Properties predicted by machine learning for real and hypothetical materials (not calculations):

At the ML-r²SCAN+rVV10 level, amorphous 95Ta2O5-5La2O3 (mol%) (remark: a learned potential made the glass) shows a Young's modulus of 90 GPa.